Surrogate-model predictions

{"formula": "I4/mmm Ba2ZrO4(001) on P63mc InN(11-20)", "xc": "estimated r2SCAN+rVV10", "work of separation [J/m²]": 1.72}
{"formula": "dihafnium sulfide (10-10) [P63/mmc] on yttrium oxyfluoride (0001) [R-3m]", "xc": "estimated r2SCAN+rVV10", "remark": "this method failed a lab check: work of separation", "work of separation [J/m²]": 0.75}